Approximate values from a learned model for known or invented materials.

Within ML-r2SCAN+rVV10, Fe(110) on C(110) (diamond structure) (remark: this method failed a lab check) is found to have a Young's contact angle of 40 deg.
Within ML-r2SCAN+rVV10, the Fe(110)/corundum-structured In2O3(11−20) interface (remark: this method failed a lab check) is found to have a Young's contact angle of 95 deg.
the Cu3Au(111)/CaWO4(112) interface was studied in ML-r2SCAN+rVV10 (remark: this method failed a lab check), where its Young's contact angle equals 129 deg.
the Ir(001)/InTaO4(−111) interface was studied in ML-r2SCAN+rVV10 (remark: this method failed a lab check), where its Young's contact angle equals 123 deg.
Within ML-r2SCAN+rVV10, the Pd(111)/rock salt-structured TaN(001) interface (remark: this method failed a lab check) is found to have a Young's contact angle of 7 deg.
Within ML-r2SCAN+rVV10, the Os(0001)/N-terminated Ti3AlN(111) interface (remark: this method failed a lab check) is found to have a Young's contact angle of 74 deg.
the Rh(001)/Sn-terminated Ti2SnC(0001) interface was studied in ML-r2SCAN+rVV10 (remark: this method failed a lab check), where its Young's contact angle equals 68 deg.
Pd(111) on PtCoO2(11−20) (delafossite structure) was studied in ML-r2SCAN+rVV10 (remark: this method failed a lab check), where its Young's contact angle equals 72 deg.
Within ML-r2SCAN+rVV10, the TiAl(101)/MgAl2O4(001) interface (remark: this method failed a lab check) is found to have a Young's contact angle of 124 deg.
the Mg(0001)/IrSi(011) interface was studied in ML-r2SCAN+rVV10 (remark: this method failed a lab check), where its Young's contact angle equals 0 deg.
the Bi(0001)/LiGaO2(100) interface was studied in ML-r2SCAN+rVV10 (remark: this method failed a lab check), where its Young's contact angle equals 9 deg.
Within ML-r2SCAN+rVV10, Bi(0001) on LaAlO3(10−10) (rhombohedral perovskite structure) (remark: this method failed a lab check) is found to have a Young's contact angle of 80 deg.